| formula | symmetry | system | method | remark | result |
|---|---|---|---|---|---|
| BaAl2O6 | P63mc | Se on O's site | ML-hybrid DFT (HSE06) | further charges may be stable | transition level above valence band (+1/0) 1.36 eV |
| CdSe(10-10) contacted by Fe3Si | - | - | ML-DFT (r2SCAN) | - | interface energy 1.99 J/m² |
| (102)-oriented BaFrTeF surface | P4/nmm | from the bulk band edges | ML-r²SCAN+rVV10 | - | ionization energy 3.86 eV |
| MgHfF6 | R-3 | - | ML-r²SCAN+U | - | energy of formation -3.90 eV/atom |
| bilayer MnGa2S4 | - | - | ML-r²SCAN+rVV10 | this method failed a lab check | work of separation 0.298 J/m² |
| Ge(111) contacted by La4Rh3 | - | - | ML-r²SCAN with HSE06 band edges | this method failed a lab check | electron barrier 0.42 eV |
| a-Si0.39Al0.32Sc0.29O1.051N0.429 | - | - | ML-DFT (r2SCAN) | a learned potential made the glass | formation energy -2.61 eV/atom |
| junction between β-AlGaO3 and β-(AlxGa1−x)2O3 (x = 0.75) on β-Al0.5Ga1.5O3(010) | - | - | an ML model of a dielectric-dependent hybrid + SOC | this method failed a lab check | hole barrier from the first layer into the second 0.13 eV |